1. FeCa2F6 in P42/mnm, #136: ML-r2SCAN+U and HSE06 electronic permittivity 2.06
2. Cs2AsS4 in C2/m: ML-r2SCAN and r2SCAN+rVV10 static permittivity 6.37